Machine-learned estimates follow: all values approximate what the named method would give, and none is a calculation or measurement. Some random noise has been added.

When the Pt(001)-on-NaTaO3(120) interface carrying 2.7 atoms/nm² of carbon (remark: not checked against measurements) is treated with ML-estimated r²SCAN, the work of separation is about 0.2 J/m2.
For a substitutional B dopant adjacent to a substitutional Pt dopant in diamond-cubic Ge, the binding energy of the complex (neutral defects, energy cost of separating the pair) expected from ML-estimated HSE06 is about -0.3 eV.
According to ML-estimated r²SCAN, the segregation energy (energy change on moving the dopant from inside the semiconductor to its most stable interface site) for zinc substituting for Ge located at the Ge(110)/Ti boundary (remark: an idealized interface) equals about -1.4 eV.
In the case of the Fe(i)–Sc(Ge) center in zinc-blende Si0.5Ge0.5 (F-43m, no. 216, alloy in an ordered configuration), the Eb (energy cost of separating the pair) for neutral pair from neutral constituents from ML-estimated HSE06 is about 2.19 eV.
In the ML-estimated HSE06 description of diamond-cubic germanium (Fd3̄m, No. 227) containing the gold interstitial attached to a complex of one vacancy and two Mg on adjoining lattice sites, the trap binding energy (last interstitial only, all species neutral, positive if trapped) is about 3.4 eV.
Within the ML-estimated HSE06 approximation, the E_bind (neutral pair from neutral constituents, energy released on pairing) for a complex of a nickel-for-germanium substitution and a ruthenium-for-germanium substitution in zinc-blende Si₀.₅Ge₀.₅ (an ordered alloy) takes the value -0.1 eV.
Checked the ML-estimated r²SCAN best-site segregation energy for a single zinc interstitial at the interface that Si(001) forms with TaMoN (relaxed from COD 1525430) (remark: an idealized interface) and got -1.9 eV.
